crystal  space group  case  theory  remark  result
ordered FrCsNa0.5Li0.5AlF6  P2_1/c, no. 14  K-on-Cs substitution  ML-HSE06  further charges may be stable  acceptor ionization energy (−/0) 7.85 eV
HfNb2Fe  Cmcm, no. 63  -  ML-r2SCAN  -  unscreened plasma frequency 3.49 eV
ordered Cs3TaSe3.5S0.5  Cm, no. 8  -  ML-r²SCAN+rVV10  -  hole effective mass mh* 5.7 m0
amorphous (SnO2)0.765(Al2O3)0.154(Ga2O3)0.08  -  -  ML-r2SCAN  a learned potential made the glass  total dielectric constant (electronic + ionic) 13.0